| crystal | space group | system | theory | remark | result |
|---|---|---|---|---|---|
| BaYP | Fm-3m | - | ML-hybrid DFT (HSE06) | - | predicted band gap 0.00 eV |
| Zr2SiN(0001) surface | P63/mmc | - | ML-DFT (r2SCAN) | - | surface energy 2.17 J/m² |
| HoBi3Te6(01-15) surface | R-3m | - | ML-r²SCAN+rVV10 | 4f levels left out | ionization energy 5.20 eV |
| a-Zn-Zr-Si-Co (10 at.% Zr, 7 at.% Si and 7 at.% Co, balance Zn) | - | - | ML-DFT (r2SCAN) | a learned potential made the glass | density 7.17 g/cm³ |
| LaAu10Al2(011) surface | Fmmm | - | ML-DFT (r2SCAN) | - | surface energy 0.90 J/m² |
| Na2Cu2Si4O11 | P-1 | - | ML-hybrid DFT (HSE06) | - | predicted band gap 4.47 eV |
| Sn3Se2 | R-3m | - | ML-r²SCAN+rVV10 | - | shear modulus 23.3 GPa |
| Cd7ZnTe8 | F-43m | point defect B_i | an ML model of the study of a defect (r²SCAN+rVV10, against HSE06's band edges) | further charges may be stable | defect's formation energy in mid-gap, under the growth that favours it 4.23 eV |
| Sr2Ag2USe6 | C2/m | - | ML-r²SCAN+rVV10 | - | hole mass 0.95 m_e |
| Sr5Cd2Sb5F | Cmcm | - | ML-r²SCAN+rVV10 | - | plasma frequency 0.58 eV |
| Mn7SiO12 | I41/acd | - | ML-hybrid DFT (HSE06) | - | electronic permittivity 5.22 |
| Fe2Mg3Ge | R-3m | - | ML-DFT (r2SCAN) | - | predicted band gap 0.00 eV |